Estimated by a model fitted to DFT

Q: What does ML-predicted HSE06 give for a Cu–Nb defect pair (Cu_{i}–Nb_{Al}) in corundum (Al2O3) (remark: shallow levels aren't counted)?
A: The transition level below conduction band (+3/+2) is 4.86 eV.

Task: estimate the surrogate HSE06 result for interstitial Fe next to interstitial O in diamond-cubic Ge in Fd-3m.
Answer: binding energy (positive if they attract) (between neutral defects) 0.4 eV

Q: What does ML-HSE06 give for vanadium hopping between interstitial positions in InP in F-43m, No. 216 (zinc-blende, q=+1)?
A: The migration barrier is 1.01 eV.

Q: What does estimated HSE06 give for a Cu–vacancy defect pair (Cu_{i}–V_{Si}) in Si-I (remark: shallow levels aren't counted)?
A: The transition level above valence band (0/-1) is 0.66 eV.

Task: estimate the ML-estimated HSE06 result for a Na–N defect pair (Na_{Si}–N_{O}) in α-quartz SiO2 (remark: shallow levels aren't counted).
Answer: transition level below conduction band (0/-1) 4.99 eV

Q: What does surrogate HSE06 give for Sb on Si's site next to Ti on C's site in 4H-SiC in P63mc?
A: The binding energy (positive if they attract) (between neutral defects) is 1.07 eV.

Task: estimate the ML-estimated HSE06 result for W hopping between interstitial positions in HfO2 in Pca2_1, No. 29 (polar orthorhombic, q=+3).
Answer: migration barrier 3.2 eV

Task: estimate the ML-estimated HSE06 result for vacancy-assisted diffusion of substitutional P on Ti sites in TiO2 in I4_1/amd, No. 141 (anatase, q=-3).
Answer: migration barrier 2.65 eV

Task: estimate the ML-estimated HSE06 result for a Mn–N defect pair (Mn_{i}–N_{As}) in cubic GaAs.
Answer: binding energy (positive if they attract) (between neutral defects) 0.35 eV

Q: What does surrogate HSE06 give for Ba on Si's site next to Re on Si's site in ZrSiO4 in I41/amd (remark: shallow levels aren't counted)?
A: The transition level above valence band (+4/+3) is 0.16 eV.

Task: estimate the ML-estimated r²SCAN result for Ti hopping between interstitial positions in MgO in Fm-3m, No. 225 (rock-salt, q=+1).
Answer: migration barrier 0.97 eV

Q: What does estimated HSE06 give for Cr hopping between interstitial positions in Cu2O in Pn-3m, No. 224 (cuprite, q=+3)?
A: The migration barrier is 0.89 eV.

Q: What does ML-predicted HSE06 give for an As–Al defect pair (As_{Sr}–Al_{Sr}) in tetragonal SrTiO3 in I4/mcm, No. 140?
A: The binding energy (positive if they attract) (Fermi level at mid-gap) is 0.33 eV.

Task: estimate the ML-predicted HSE06 result for a K–Si defect pair (K_{i}–Si_{Ga}) in wurtzite GaN in P6_3mc, No. 186.
Answer: binding energy (positive if they attract) (between neutral defects) -0.46 eV

Q: What does surrogate HSE06 give for a vacancy–F defect pair (V_{P}–F_{P}) in zinc blende GaP in F-43m, No. 216 (remark: shallow levels aren't counted)?
A: The transition level above valence band (+2/+1) is 0.43 eV.

Q: What does surrogate HSE06 give for a Ni–Ag defect pair (Ni_{i}–Ag_{Cd}) in zinc blende CdTe in F-43m, No. 216?
A: The binding energy (positive if they attract) (Ag_Cd(-1) + Ni_i(0) → Ag_Cd–Ni_i(-1)) is 0.18 eV.